Output of a DFT surrogate for possibly hypothetical materials (not calculations):

Calculations on IrPtAuIn in Pmmm with ML-r2SCAN meta-GGA yield a Debye temp. of 241 K. Calculations on ordered Ti₂.₅Hf₀.₅Mn₂ in P4/mmm, No. 123 with ML-r2SCAN meta-GGA yield a Debye temp. of 327 K.